Machine-learning estimates, not calculations

crystal; symmetry; case; theory; remark; ε(+1/-1) above the valence band maximum [eV]
hexagonal La2O3; P-3m1; O interstitial beside interstitial Na; ML-predicted HSE06; shallow levels aren't counted; 2